Estimates from a network trained on simulations:

With ML-DFT-r2SCAN, we obtain for Sc3Ti2Nb4Co6 (P-3m1) an estimated energy gap of 0.00 eV.
Calculations on monoclinic SnCu6Mg2 (C2/m, no. 12) with ML-DFT-r2SCAN yield an estimated energy gap of 0.00 eV.
Calculations on Pd5AlTe (Pnnn) with ML-DFT-r2SCAN yield an estimated energy gap of 0.00 eV.
With ML-DFT-r2SCAN, we obtain for cubic Zn6Ir7Sc4 (Im-3m, no. 229) an estimated energy gap of 0.00 eV.
Calculations on cubic Co20TaSc2B6 (Fm-3m, no. 225) with ML-DFT-r2SCAN yield an estimated energy gap of 0.00 eV.
Calculations on RuIr2Ge7 (Fmmm) with ML-DFT-r2SCAN yield an estimated energy gap of 0.00 eV.
With ML-r2SCAN+U, we obtain for orthorhombic Ge2O3 (Pca2_1, no. 29) an estimated energy gap of 2.76 eV.
With ML-DFT-r2SCAN, we obtain for monoclinic Ge3H4Ga7 (C2/m, no. 12) an estimated energy gap of 0.00 eV.